VPd2Pt8 in C2/m, (100) facet | ML-r2SCAN | work function 5.19 eV
Y3CuSnS7 in P63, Va(Sn) center | ML-r²SCAN+rVV10 with HSE06 band edges (remark: further charges may be stable) | transition level above valence band (0/-1) 1.27 eV
Al0.17Ge0.29Te0.14S0.4 glass | ML-r²SCAN+rVV10 (remark: a learned potential made the glass) | Young's modulus 36.8 GPa
Ca2ReO4(AsO4) in C2, F(O) center, growth conditions giving the lowest defect formation energy | ML-r²SCAN with HSE06 band edges (remark: further charges may be stable) | formation energy with Fermi level in mid gap 0.45 eV